Estimates, from a fitted model

Columns: ML-estimated enthalpy of formation from the elements [eV/atom]; ML-estimated thermal conductivity [W/(m K)]; ML-estimated volume per atom [Å³ per atom]
Cs7Ba4O45 = -0.80 0.76 19.29
Te5Al3 = -0.67 1.91 32.2
BaAs2O4 (C2, no. 5) = -2.03 1.73 18.14
TbHNa = -0.33 18.1 21.2
Cs11Pr3ZnBr22 = -2.10 0.348 41.6
ZrNb3BiW2O17 = -2.55 1.39 13.75
Sr3Gd4O9 = -3.51 1.75 15.96
Sb8Se9 = -0.23 0.97 27.4
Na2SrTe2F12 = -2.73 0.77 15.43
CdICl = -1.00 0.87 30.4
LaO = -3.13 42.8 17.13
PdPbF4 (I4/mcm, no. 140) = -1.98 1.46 15.69
Fm-3m K2GeCl6 = -1.63 1.03 26.0
GaGeBr5 = -0.85 0.75 32.4
Rb2PdCl4 = -1.65 1.15 32.1
KCu2Te2 = -0.49 8.3 25.5
SiPd3 = -0.62 10.1 13.99
Bi2Ge4S7 = -0.41 1.09 23.6
Mg(GaH4)2 = 0.00 4.43 13.66
FeSe6S13 = -0.05 2.33 26.4
K2ZnSnSe4 = -0.98 0.91 27.5
CV3 (Pnma, no. 62) = -0.41 26.6 11.15
ClOP = -1.25 3.23 22.6
Nb2Pb4WO12 = -2.07 0.90 14.39